# Output of a DFT surrogate for materials that may not exist (not simulated directly)

[ML-r2SCAN] SnBi8 [#139], V_Bi^×, Bi-rich: defect formation energy = 0.27 eV
[ML-r2SCAN+rVV10] RbNdS2(0001)/Bi2Te2S(0001) (remark: this method failed a lab check): separation work = 0.21 J/m²
[ML-r2SCAN] Pt5Ga3 [Cmmm], (111) surface: electron work function = 4.87 eV
[ML-r2SCAN+rVV10] NaBrO4·3H2O [P63mc] (remark: without LO-TO splitting): maximum zone-center phonon frequency (no LO-TO splitting) = 3757 cm-1